formula, space group, system, method, remark, result
SiLa, Cmc21, -, ML-r²SCAN+D4, -, density 5.38 g/cm³
magnesium iodate (Mg(IO3)2), P3, -, ML-r²SCAN+rVV10 shifted to the HSE06 gap, -, estimated onset above band gap 0.094 eV
AgTcF8, P4/nmm, -, ML-r2SCAN, -, hole density of states mass 12.1 m_e
La2MgSnO6, P21/c, "Sn on Mg's site, in the growth that favours it most", ML-r²SCAN with HSE06 band edges, further charges may be stable, formation energy with Fermi level at valence band top (charge +2) -5.81 eV